At the ML model of the study of adsorption in HSE06 (starting from r²SCAN's structures) level, the MgPtIn (111) surface (F-43m) shows an adsorption energy of CO by HSE06 of -1.1 eV.